C₂O₇S [P2₁, monoclinic], (110) facet; ML-r²SCAN+rVV10; surface energy σ: 0.12 J m⁻²
Sr2SiO4 [Fddd], (111) surface, from the bulk band edges; ML-hybrid DFT (HSE06); ionization energy: 4.35 eV
Al₄Ba₂Pt₅Sc₄Sr₃ [Fmm2, orthorhombic]; ML-r²SCAN+rVV10; bulk modulus K: 46.1 GPa
InLaTeY [R3m, rhombohedral]; ML-r²SCAN+rVV10; ħω_p: 2.84 eV
HfTiV₄ [R3m, rhombohedral], (101̄7) facet; ML-DFT (r2SCAN); surface energy σ: 2.15 J m⁻²
Hf4Pd2O [C2/m]; ML-DFT (r2SCAN); bulk modulus K: 162 GPa
GaSe(0001) (P6₃/mmc) covered by cubic BaF₂(111); ML-r²SCAN+rVV10 with HSE06 band edges; VBO (BaF₂ relative to GaSe): -3.57 eV
Os8P5 [Amm2]; ML-DFT (r2SCAN); bulk modulus K: 278 GPa
amorphous barium silicon tantalum oxide (Si/(Ba+Si+Ta) = 0.25, Ta/(Ba+Si+Ta) = 0.25); ML-DFT (r2SCAN) (remark: a learned potential made the glass); static k value: 12.6
As₄Ba₃Ca₁₂P₂Sb₄ [Pmm2, orthorhombic], (111) facet, from the bulk band edges; ML-hybrid DFT (HSE06); ionization energy: 3.18 eV
amorphous Ti69Y31 oxide; ML-DFT (r2SCAN) (remark: a learned potential made the glass); static k value: 26.6
amorphous aluminum boron silicon oxide (B/(Al+B+Si) = 0.34, Si/(Al+B+Si) = 0.2); ML-DFT (r2SCAN) (remark: a learned potential made the glass); static k value: 5.44